Values estimated by a neural network for known or invented materials.

We ran ML-r2SCAN on orthorhombic Sc10Sn5GeIr6Au (Pnma, orthorhombic) and found that its density is 9 g/cm³.